Output of a DFT surrogate for materials that may not exist

We ran ML-r2SCAN meta-GGA on the Ge (111)/Pd2As interface and found that its specific interfacial energy is 0.10 J/m2.

When Zr2Rh on F-terminated diamond(001) is calculated with ML-r2SCAN with HSE06 band edges (remark: this method failed a lab check), the n-type barrier height is 0.40 eV.

We ran ML-r2SCAN+rVV10 on orthorhombic SrY4Se6 (Cmcm, #63) and found that its plasma frequency is 2.57 eV.

When the (001) surface plane of monoclinic NiRuO3(OH) (Pm, #6) is calculated with ML-r2SCAN meta-GGA, the workfunction is 5.12 eV.

We ran ML-r2SCAN meta-GGA on amorphous SiO2/HfO2 with an oxide layer of 50% Be and 50% Tl (remark: a learned potential made the glass; this method failed a lab check; the HfO2 is largely crystalline) and found that its Vth shift is -0.720 V.

When monoclinic CuCoRhF6 (Pc, #7) is calculated with ML-HSE06 hybrid DFT, the predicted bandgap is 1.18 eV.

When tetragonal TiMnAlFe (P4/mmm, #123) is calculated with ML-OFR2, the E_f is -0.30 eV/atom.

We ran ML-HSE06 with spin–orbit coupling on AlAs0.875Sb0.125/Al0.25Ga0.75As0.3125P0.6875 on In0.9375Al0.0625P(001) (remark: this method failed a lab check) and found that its valence-band offset (AlAs0.875Sb0.125 minus Al0.25Ga0.75As0.3125P0.6875) is -0.15 eV.

We ran ML-r2SCAN meta-GGA on a neutral vacant oxygen site in monoclinic Hf2Al2O7 (P21/c, #14) (oxygen chemical potential at its upper limit) and found that its E_form is 6.37 eV.

When monoclinic Hf2Ta2O9 (P2/m, #10) is calculated with ML-r2SCAN meta-GGA, the effective mass of electrons is 1.14 m_0.

We ran ML-r2SCAN+U and HSE06 on tetragonal Ba6ZnNiO8 (P4/mmm, #123) and found that its static dielectric constant ε0 is 36.8.

When tetragonal KPtIn3 (P4/nmm, #129) is calculated with ML-r2SCAN+rVV10, the bulk modulus K is 33.5 GPa.

We ran ML-r2SCAN+rVV10 with HSE06 band edges on O on P's site in Sr3P4 (Fdd2) (remark: further charges may be stable) and found that its donor level (1+/0) above Ev is 0.52 eV.

When a monoclinic Sr2Mg(GdO3)2(11-2) slab (C2/m, #12) (from the bulk band edges) is calculated with ML-HSE06 hybrid DFT, the ionisation energy is 5.30 eV.

We ran ML-r2SCAN+rVV10 with HSE06 band edges on the orthorhombic SiSe2 (100)/fluorite CaF2 (111) heterojunction and found that its valence-band offset (SiSe2 minus CaF2) is 3.36 eV.

We ran ML-DD-RSH-CAM on a native oxygen interstitial in monoclinic bismuth metasilicate (P21/c, #14) (remark: further charges may be stable) and found that its donor level (1+/0) above Ev is 1.43 eV.